Estimated by a model fitted to DFT

Task: estimate the ML-estimated r²SCAN+rVV10 result for P6_3mc ZnO (11-20) on a F-43m GaN (110) substrate.
Answer: work of interfacial separation 2.01 J/m^2

Task: estimate the ML-estimated r²SCAN+rVV10 result for Al3Sc (111) on YAlO3 (100) (remark: this method failed a lab check: a work of adhesion's change between two substrates).
Answer: work of separation (WoS) 1.47 J/m^2

Task: estimate the ML-estimated r²SCAN+rVV10 result for Zr (0001) on NaF (001) (remark: this method failed a lab check: a work of adhesion's change between two substrates).
Answer: work of separation (WoS) 0.59 J/m^2

Task: estimate the ML-estimated r²SCAN+rVV10 result for Fe (110) on PbF2 (110) (remark: this method failed a lab check: a work of adhesion's change between two substrates).
Answer: work of separation (WoS) 1.01 J/m^2